| crystal | space group | theory | remark | result |
|---|---|---|---|---|
| Bi2ScS4Cl | C2/m | ML-r²SCAN+rVV10 | - | E_form -1.17 eV/atom |
| ScAl9Ni2C | P-3m1 | ML-r2SCAN meta-GGA | - | Drude plasma frequency 3.92 eV |
| NaPdF3 | P4/n | ML-r2SCAN meta-GGA | - | low-frequency dielectric constant 6.28 |
| I41/amd Sn(100) on Fm-3m PbS(100) | - | ML-r²SCAN+rVV10 | this method failed a lab check | work of separation W_sep 0.54 J/m^2 |
| interface between Al(001) and O-terminated PtCoO2(0001) | - | ML-r²SCAN+rVV10 | this method failed a lab check | work of separation W_sep 4.35 J/m^2 |
| B29C7Co58W6 metallic glass | - | ML-r2SCAN meta-GGA | a learned potential made the glass; the modulus is about 15% above a fully relaxed glass's | modulus of elasticity 214 GPa |
| interface between Ru(0001) and Ti-terminated Ti2AlN(0001) | - | ML-r²SCAN+rVV10 | this method failed a lab check | work of separation W_sep 6.09 J/m^2 |
| P-4m2 Ga2AsP(001) [zincblende (100)] on Pnma GeSe(100), fit 2 | - | ML-r²SCAN+rVV10 with HSE06 band edges | - | valence-band edge of the film above that of the substrate 0.25 eV |
| amorphous Si55Ta45 oxynitride with 26% N | - | an ML model of a learned potential | - | mass density ρm 4.83 g/cc |
| SrNiGa | P-62c | ML-r2SCAN meta-GGA | - | E_form -0.30 eV/atom |
| CsRbBa2Zr2Ta2O12 | P-4m2 | ML-HSE06 hybrid DFT | - | predicted Eg 3.87 eV |
| cubic NbIr3(100) contact on tetragonal NiF2(100) | - | ML-r²SCAN+rVV10 with HSE06 band edges | this method failed a lab check | Schottky barrier height for electrons 2.93 eV |
| orthorhombic ZnSiN2(100)/rhombohedral B6As(01-12) heterojunction | - | ML-r²SCAN+rVV10 with HSE06 band edges | - | valence-band edge of the film above that of the substrate -1.09 eV |
| Cd3ZnGe2Si2As8 | P-4 | ML-r²SCAN+rVV10 | - | hole effective mass 0.33 m_0 |
| La3IrAg2Zn3 | P4mm | ML-r2SCAN meta-GGA | - | E_form -0.41 eV/atom |
| junction between β-Al1.25In0.25Ga0.5O3 and β-Al0.75In0.5Ga0.75O3, coherently strained to (001)-oriented β-In0.25Ga1.75O3 | - | an ML model of a dielectric-dependent hybrid + spin-orbit coupling | this method failed a lab check | conduction-band edge of the second layer above that of the first layer -0.52 eV |